Estimates for ideal, clean interfaces

With ML-estimated r²SCAN+rVV10, we obtain for Mo5Si3(110) [I4/mcm] on TiPtGe(110) [F-43m] (remark: this method failed a lab check: work of separation) a work of separation per unit area of 3.83 J/m².

Calculations on a film of Al(111) on TaN-terminated Ta2N(11−21) with ML-estimated r²SCAN+rVV10 (remark: this method has passed no lab check, and failed one on pairs that react) yield an interface separation energy of 3.05 J/m².

With ML-estimated r²SCAN+rVV10, we obtain for Nb2Se9(001) [P-1] on UO3(100) [Pm-3m] a work of separation per unit area of 0.38 J/m².

With ML-estimated r²SCAN+rVV10, we obtain for Ni3N(10-11) [P6_322] on SrCaSi(100) [Pnma] (remark: this method failed a lab check: work of separation) a work of separation per unit area of 2.47 J/m².

Calculations on P63mc CdSe(11-20) on R-3m NaHoS2(0001) with ML-estimated r²SCAN+rVV10 yield a work of separation per unit area of 0.37 J/m².

With ML-estimated r²SCAN+rVV10, we obtain for a film of Au(111) on Li3PO4(110) (remark: this method failed a lab check: a work of adhesion's change between two substrates) an interface separation energy of 0.48 J/m².

With ML-estimated r²SCAN+rVV10, we obtain for Nb(100) [Im-3m] on SrCN2(01-12) [R-3m] (remark: this method failed a lab check: work of separation) a work of separation per unit area of 1.2 J/m².

Calculations on C(0001) [P6_3/mmc] on FeRh(100) [Pm-3m] with ML-estimated r²SCAN+rVV10 yield a work of separation per unit area of 1.36 J/m².